# Estimates from a network trained on simulations for possibly hypothetical materials

We ran ML-r2SCAN+rVV10 on BiGa$_{2}$S$_{4}$ (P4/nnc, #126) and found that its electron effective mass is 2.08 m_0. We ran ML-r2SCAN+rVV10 on C$_{8}$H$_{18}$V$_{4}$O$_{4}$ (P2$_{1}$/c, #14) and found that its electron effective mass is 12.3 m_0. When CsRb$_{2}$Ca$_{2}$Br$_{7}$ (I4/mmm, #139) is calculated with ML-r2SCAN+rVV10, the electron effective mass is 0.39 m_0. When B$_{16}$H$_{20}$Ir$_{4}$O$_{4}$ (P-1, #2) is calculated with ML-r2SCAN+rVV10, the electron effective mass is 1.68 m_0. When Li$_{8}$TiP$_{4}$ (P4$_{2}$mc, #105) is calculated with ML-r2SCAN+rVV10, the electron effective mass is 1.22 m_0. When Li$_{2}$Mg$_{4}$Si$_{2}$O$_{9}$ (I-4, #82) is calculated with ML-r²SCAN, the electron effective mass is 0.49 m_0. We ran ML-r2SCAN+U on CsK$_{7}$Gd$_{8}$Ge$_{8}$O$_{24}$ (Cmcm, #63) and found that its electron effective mass is 1.18 m_0. When MgGaAsSe (R3m, #160) is calculated with ML-HSE06 with spin-orbit coupling where it matters, over all directions, the electron effective mass is 0.123 m_0. When Cs2BeS2 (P21/c) is calculated with ML-r2SCAN+rVV10, the electron effective mass is 0.55 m_0. When C$_{10}$H$_{9}$F$_{2}$N$_{3}$O (P-1, #2) is calculated with ML-r2SCAN+rVV10, the electron effective mass is 6.2 m_0. We ran ML-r²SCAN on Cu2Si3O8 (Cccm) and found that its electron effective mass is 20.4 m_0. We ran ML-r2SCAN+rVV10 on Ba$_{2}$NpTlBr$_{12}$ (R-3, #148) and found that its electron effective mass is 3.8 m_0. We ran ML-r2SCAN+rVV10 on RbCsAgCl$_{3}$ (P2$_{1}$/m, #11) and found that its electron effective mass is 0.55 m_0. When Bi$_{2}$TeSeBr$_{2}$ (P3m1, #156) is calculated with ML-r2SCAN+rVV10, the electron effective mass is 0.29 m_0. We ran ML-r²SCAN on Sc$_{2}$Ga$_{2}$Bi$_{6}$S$_{15}$ (Pnnm, #58) and found that its electron effective mass is 0.63 m_0. We ran ML-r2SCAN+rVV10 on B$_{2}$PS (P-3m1, #164) and found that its electron effective mass is 0.49 m_0. When Na$_{7}$O$_{2}$I$_{2}$Br (P222$_{1}$, #17) is calculated with ML-r²SCAN, the electron effective mass is 0.35 m_0. When Ca$_{8}$Sc$_{16}$Mo$_{7}$WO$_{48}$ (P1, #1) is calculated with ML-r2SCAN+U, the electron effective mass is 12.0 m_0. We ran ML-r2SCAN+U on RaCd$_{2}$V$_{2}$O$_{8}$ (I4$_{1}$/acd, #142) and found that its electron effective mass is 4.6 m_0. We ran ML-r2SCAN+U on Zr3NbO8 (C2/m) and found that its electron effective mass is 1.59 m_0. When Al$_{3}$Si$_{3}$AgIrS$_{5}$ (P1, #1) is calculated with ML-r2SCAN+rVV10, the electron effective mass is 0.94 m_0. When Ca2SnSiO6 (Fm-3m) is calculated with ML-r²SCAN, the electron effective mass is 0.37 m_0. When Ca$_{3}$NbV$_{6}$Fe$_{3}$Si$_{2}$O$_{22}$ (P321, #150) is calculated with ML-r2SCAN+U, the electron effective mass is 8.0 m_0. When KPd$_{2}$S$_{3}$ (R-3m, #166) is calculated with ML-r2SCAN+rVV10, the electron effective mass is 0.47 m_0.